Estimated by a model fitted to DFT

{"compound": "K2O(111) with a ZnTiO3(0001) overlayer", "method": "ML-predicted r²SCAN+rVV10", "work of separation [J m-2]": 0.58}
{"compound": "P63/mmc Ti3Al(10-10) on Pmmm KAuO2(010)", "method": "ML-predicted r²SCAN+rVV10", "remark": "this method failed a lab check: work of separation", "work of separation [J m-2]": 0.45}
{"compound": "R-3m KLaTe2(10-14) on P213 RuSi(100)", "method": "ML-predicted r²SCAN+rVV10", "work of separation [J m-2]": 1.44}
{"compound": "BeS(110) with a MgAl2O4(110) overlayer", "method": "ML-predicted r²SCAN+rVV10", "work of separation [J m-2]": 1.45}
{"compound": "TiO2(101) (P42/mnm) with a PbBr2(001) overlayer", "method": "ML-predicted r²SCAN+rVV10", "work of separation [J m-2]": 0.45}
{"compound": "Pnma YAlO3(001) on Pnma Sn2S3(101)", "method": "ML-predicted r²SCAN+rVV10", "work of separation [J m-2]": 0.46}
{"compound": "Ba4Ta2O9(0001) with a Ti2AlC(0001) overlayer", "method": "ML-predicted r²SCAN+rVV10", "remark": "this method failed a lab check: work of separation", "work of separation [J m-2]": 0.48}
{"compound": "YPO4(100) with a Ni5Ge3(100) overlayer", "method": "ML-predicted r²SCAN+rVV10", "remark": "this method failed a lab check: work of separation", "work of separation [J m-2]": 0.88}
{"compound": "ZrNi3(0001) with a Co2AlSi2(0001) overlayer", "method": "ML-predicted r²SCAN+rVV10", "work of separation [J m-2]": 3.77}
{"compound": "Y5Ge3(0001) with a hexagonal NbN(10-10) overlayer", "method": "ML-predicted r²SCAN+rVV10", "work of separation [J m-2]": 2.14}
{"compound": "SrMg2Sb2(10-11) with a Ti2O(10-10) overlayer", "method": "ML-predicted r²SCAN+rVV10", "remark": "this method failed a lab check: work of separation", "work of separation [J m-2]": 1.73}
{"compound": "Fm-3m Ir(111) on C2/m NbTe2(20-1)", "method": "ML-predicted r²SCAN+rVV10", "work of separation [J m-2]": 1.78}
{"compound": "AlInAs2(001) [zincblende (100)] with a LaRu2(100) overlayer", "method": "ML-predicted r²SCAN+rVV10", "remark": "this method failed a lab check: work of separation", "work of separation [J m-2]": 2.17}
{"compound": "Pm-3m PbTiO3(110) on I-42d MgGeP2(110)", "method": "ML-predicted r²SCAN+rVV10", "work of separation [J m-2]": 1.49}
{"compound": "Ti2O3(0001) with a TiGe2(010) overlayer", "method": "ML-predicted r²SCAN+rVV10", "work of separation [J m-2]": 1.97}
{"compound": "Ba3V2O8(0001) with a SrCl2(111) overlayer", "method": "ML-predicted r²SCAN+rVV10", "work of separation [J m-2]": 0.24}